| Crystal | Space group | Theory | Remark | Result |
|---|---|---|---|---|
| Si0.9Mg0.1O1.9 on top of single-layer WSe2 | - | ML-r2SCAN with hybrid band edges | a learned potential made the glass; this method failed a lab check | electron tunneling barrier 2.14 eV |
| glassy silicon-arsenic-selenium (20 at.% Si, 4 at.% As and 76 at.% Se) | - | ML-r2SCAN with HSE06's shift | a learned potential made the glass; this method failed a lab check | predicted Tauc band gap 1.87 eV |
| glassy In25.2Sn8.4W2.9O63.4 | - | ML-r2SCAN+rVV10 | a learned potential made the glass | elastic modulus 106 GPa |
| orthorhombic Ca2LiTe3 | Pnma | ML-r2SCAN | - | predicted band gap 0.00 eV |